ML-r²SCAN with hybrid band edges gives amorphous Al0.9Er0.1O1.09N0.27 on SiGe (remark: a learned potential made the glass; this method failed a lab check; 4f levels left out) a band offset CBM(Al<sub>0.9</sub>Er<sub>0.1</sub>O<sub>1.09</sub>N<sub>0.27</sub>) − CBM(SiGe) of 1.83 eV.

ML-r²SCAN with hybrid band edges gives an a-Mg<sub>2</sub>Ta<sub>2</sub>O<sub>7</sub>/Si gate stack (remark: a learned potential made the glass; this method failed a lab check) a band offset CBM(Mg<sub>2</sub>Ta<sub>2</sub>O<sub>7</sub>) − CBM(Si) of 1.18 eV.

ML-r²SCAN with hybrid band edges predicts that an a-Si<sub>0.8</sub>Co<sub>0.2</sub>O<sub>1.9</sub>/GaN gate stack (remark: a learned potential made the glass; this method failed a lab check) has a band offset CBM(Si<sub>0.8</sub>Co<sub>0.2</sub>O<sub>1.9</sub>) − CBM(GaN) of 2.86 eV.

ML-r²SCAN with hybrid band edges predicts that an a-Hf<sub>0.6</sub>Ge<sub>0.4</sub>O<sub>2</sub>/GaN gate stack (remark: a learned potential made the glass; this method failed a lab check) has a band offset CBM(Hf<sub>0.6</sub>Ge<sub>0.4</sub>O<sub>2</sub>) − CBM(GaN) of 1.71 eV.

ML-r²SCAN with hybrid band edges gives an a-Nb<sub>2</sub>Ti<sub>2</sub>O<sub>9</sub>/GaN gate stack (remark: a learned potential made the glass; this method failed a lab check) a band offset CBM(Nb<sub>2</sub>Ti<sub>2</sub>O<sub>9</sub>) − CBM(GaN) of 0.71 eV.

ML-r²SCAN with hybrid band edges predicts that an a-Lu<sub>0.8</sub>Zr<sub>0.2</sub>O<sub>1.7</sub>/SiGe gate stack (remark: a learned potential made the glass; this method failed a lab check) has a band offset CBM(Lu<sub>0.8</sub>Zr<sub>0.2</sub>O<sub>1.7</sub>) − CBM(SiGe) of 2.19 eV.

ML-r²SCAN with hybrid band edges gives an a-La<sub>0.9</sub>Be<sub>0.1</sub>O<sub>1.45</sub>/monolayer MoTe<sub>2</sub> gate stack (remark: a learned potential made the glass; this method failed a lab check) a band offset CBM(La<sub>0.9</sub>Be<sub>0.1</sub>O<sub>1.45</sub>) − CBM(MoTe<sub>2</sub>) of 3.24 eV.

ML-r²SCAN with hybrid band edges gives an a-ZrO<sub>2</sub>/monolayer MoS<sub>2</sub> gate stack (remark: a learned potential made the glass; this method failed a lab check) a band offset CBM(ZrO<sub>2</sub>) − CBM(MoS<sub>2</sub>) of 1.84 eV.